Estimated by a model fitted to DFT

Within ML-predicted HSE06, Mg on C's site next to interstitial Co in diamond (remark: shallow levels aren't counted) is found to have a 0/-1 level, VBM-referenced of 2.45 eV. Substitutional Fe on the Hf site directly beside an interstitial K atom in baddeleyite-type HfO2 was studied in surrogate HSE06 (remark: shallow levels aren't counted), where its transition level for 0/-1 relative to the VBM equals 3.01 eV. Zn substituting for Ga in the first coordination shell of Cd occupying one Ga site in wurtzite GaN was studied in ML-HSE06 (remark: shallow levels aren't counted), where its +1/0 thermodynamic level (from VBM) equals 0.08 eV. Within ML-predicted HSE06, Ge substituting for Zr directly beside the Fe_Zr substitutional defect in HfZrO4 in Pc (an ordered alloy) (remark: shallow levels aren't counted) is found to have a -2/-4 ionization level above the VBM of 4.43 eV. Within surrogate HSE06, C on O's site next to Fe on Ga's site in β-Ga2O3 (remark: shallow levels aren't counted) is found to have a +4/+3 level relative to the VBM of 1.66 eV. A complex of substitutional P on the Si sublattice and Te on the C site in 3C-SiC was studied in surrogate HSE06 (remark: shallow levels aren't counted), where its transition level above valence band (+3/+2) equals 1.69 eV. A Cd_Si substitution paired with a F atom at an interstitial site in low quartz (SiO2) was studied in surrogate HSE06 (remark: shallow levels aren't counted), where its thermodynamic charge transition level (0/-1) from the valence band equals 1.51 eV. Within ML-estimated HSE06, a complex of substitutional Mo on the Al site and the Ti-on-Al substitution at nearest-neighbour separation in α-Al2O3 (remark: shallow levels aren't counted) is found to have a E(-2/-3) − E_VBM of 7.92 eV. Hf in place of one B atom paired with an extra, interstitial Cl atom in cubic BN was studied in estimated HSE06 (remark: shallow levels aren't counted), where its (0/-1) level measured from the valence band maximum equals 5.45 eV.